Properties predicted by machine learning for known or invented materials (not simulated directly).

| formula | space group | system | method | work function [eV] |
|---|---|---|---|---|
| CrB₄ | Immm | (110) surface plane | ML-r2SCAN | 5.21 |
| Ag₂TiSm | P4/nmm | (103) surface plane | ML-PBEsol | 3.69 |
| TaZr₂ | Cm | (310) surface plane | ML-r2SCAN | 3.73 |
| Y2Mn5B4 | Fm-3c | (100) surface | ML-r2SCAN | 3.39 |
| PtLa₄AsS₂ | P2/m | (101) surface plane | ML-r2SCAN+rVV10 | 2.99 |
| Ge₆Ga₅ | C2/m | (111̄) surface plane | ML-r2SCAN | 4.65 |
| Au₇RhGa₈In₄ | P6₃/mmc | (112̄8) surface plane | ML-r2SCAN | 4.35 |
| CoIn₂B | Cmmm | (131) surface plane | ML-r2SCAN | 4.23 |
| TiAlCr₂Ge₃P₃W₂ | Pm | (012) surface plane | ML-r2SCAN+rVV10 | 4.56 |
| Cu₃CoGe₄ | P2₁/m | (101̄) surface plane | ML-r2SCAN | 4.57 |
| Al₂CoFe₂B₂ | Cmmm | (100) surface plane | ML-r2SCAN | 4.65 |
| CoCr₂C | Pnma | (100) surface plane | ML-r2SCAN | 4.26 |
| Co₁₀Fe₂Ga₅Zn | Cmmm | (010) surface plane | ML-r2SCAN | 4.75 |
| Al₁₀Ca₃Se₂ | I4/mmm | (103) surface plane | ML-r2SCAN | 3.72 |
| Ag8Zn2Sn | P2/m | (111) surface | ML-r2SCAN | 4.41 |
| Ti6RhMg | Pm-3 | (210) surface | ML-PBEsol | 3.85 |
| Ca₅Si₂P | I4/mcm | (312) surface plane | ML-r2SCAN | 2.81 |
| AlNi₉NbTi | Ibam | (143) surface plane | ML-r2SCAN | 4.83 |
| AgCuZr₂ | P4mm | (101) surface plane | ML-r2SCAN | 3.65 |
| VNb₄S₄ | C2/m | (100) surface plane | ML-r2SCAN | 4.04 |
| InRu₂NiSc₄ | P4mm | (001) surface plane | ML-r2SCAN | 3.84 |
| In₃Zn₈ | P2₁/m | (106̄) surface plane | ML-r2SCAN | 4.15 |
| PtTe | P63/mmc | (10-11) surface | ML-r2SCAN | 4.76 |
| Ti3WRh2 | Cmmm | (101) surface | ML-r2SCAN | 3.91 |